In place of calculations or measurements, all entries below give a machine-learned model's estimate of what the named method would yield. Some random noise has been added.

Using ML-HSE06 hybrid DFT, we find that the binding energy (> 0 is attractive) for neutral pair from neutral constituents for Ca on Si's site next to interstitial S in diamond cubic Si (Fd-3m) is 2.5 eV.
The short answer is that the ML-r2SCAN+rVV10 work of separation after relaxation for an interface holding 4.8e14 atoms/cm² of O between La(111) and CaF2(110) (remark: this method failed a lab check: a work of adhesion's change between two substrates) is about 0.9 J/m^2.
Applied to substitutional Mg at the plane of contact between Zr5Si3 and Ge(110) (remark: an idealized interface), ML-r2SCAN meta-GGA gives the segregation energy (negative when the best interface site is more stable than a site inside the semiconductor) as -1.85 eV.
In the case of an overlayer of Cu(111) on B-ended NbB2(0001) with C at a coverage of 1/3 ML at the buried interface (remark: not checked against measurements), the work of adhesion (energy per area to part the interface into relaxed surfaces, leaving the impurity where the energy is lower) from ML-r2SCAN meta-GGA is about 2.17 J/m^2.
Based on ML-HSE06 hybrid DFT, the Eb (energy released on pairing) for neutral pair from neutral constituents for the Ag interstitial next to the Pd interstitial in α-SnO (P4/nmm, tetragonal) is estimated at about 1.2 eV.
According to ML-r2SCAN meta-GGA, the relaxed work of separation (impurity left on the energetically preferred surface) for an interface holding 0.92 ML of O between Pd(111) and ZnO(11-20) (remark: not checked against measurements) equals 0.5 J/m^2.
For the Cu3Au(111)/rutile-structured TiO2(110) junction incorporating 7.3 atoms of N per square nanometre (remark: not checked against measurements), ML-r2SCAN meta-GGA gives the separation energy per unit area (after relaxation, impurity kept on the side that minimizes the energy) as 0.0 J/m^2.
